About these data: all values are estimated by a machine-learned model of the named method and are neither calculated nor measured. Some random noise has been added.

In the estimated r2SCAN description of the P_Si substitutional defect at the boundary between Si(110) and a film of NbIr (remark: an idealized interface), the interfacial segregation energy is about -1.07 eV.
For the segregation energy of an extra O atom between lattice sites sitting between the Bi film and the Si(001) surface (remark: an idealized interface), estimated r2SCAN yields -0.5 eV.
The interfacial dopant segregation energy obtained with estimated r2SCAN for a substitutional Zn atom where YRh meets Si(001) (remark: an idealized interface) is about -2.0 eV.
For a single C atom replacing Si at the plane of contact between Nb5Si3 (relaxed from COD 1528784) and SiGe(001) (remark: an idealized interface), the dopant segregation energy expected from estimated r2SCAN is -2.2 eV.
With exchange and correlation described by estimated r2SCAN, the best-site segregation energy (interface minus semiconductor interior) for one N atom in place of a host Si atom at the boundary between Si(110) and a film of V (remark: an idealized interface) is about -3.1 eV.
The table lists the estimated r2SCAN dopant segregation energy for P at a site normally held by Si located at the Si(001)/Rh2Sb boundary (remark: an idealized interface) as -0.54 eV.
For the Ti2In5/Si(111) heterointerface hosting substitutional Sn (remark: an idealized interface), the estimated r2SCAN segregation energy (dopant energy at the best interface site minus that inside the semiconductor) is -0.4 eV.
Checked the estimated r2SCAN best-site segregation energy (interface minus semiconductor interior) for interstitial Fe at the Si(110) face beneath a layer of Hf (remark: an idealized interface) and got -2.4 eV.
Next is S on a host lattice site at the interface of RhSi on SiGe(110) (remark: an idealized interface), where estimated r2SCAN puts the segregation energy (negative when the best interface site is more stable than a site inside the semiconductor) at -2.3 eV.
Question: For the Sn-on-Si substitution at the interface of Si(001) with an overlayer of Cu2As (remark: an idealized interface), what is the interfacial segregation energy (energy at the preferred interface site, taking the semiconductor interior as zero) in estimated r2SCAN? Answer: -0.4 eV.
The predicted best-site segregation energy for an interface between Tl and SiGe(110) containing the Cr interstitial (remark: an idealized interface), using estimated r2SCAN, is about -0.9 eV.
For Be at a site normally held by Si at the junction of NbSi2 and SiGe(001) (remark: an idealized interface), the estimated r2SCAN interfacial dopant segregation energy is -0.8 eV.
Within estimated r2SCAN, the bulk-to-interface transfer energy (dopant energy at the best interface site minus that in the semiconductor) for a single Ga atom replacing Si at the interface between Ca (fcc) and Si(001) (remark: an idealized interface) comes to about -1.26 eV.
[estimated r2SCAN] The bulk-to-interface segregation energy for N at a site normally held by Si at the boundary between SiGe(001) and a film of CaSi (CrB type) (remark: an idealized interface) is -1.5 eV.
Turning to the ErSi/SiGe(001) interface with one Au atom in an interstitial position (remark: an idealized interface), the estimated r2SCAN interface segregation energy amounts to -3.5 eV.
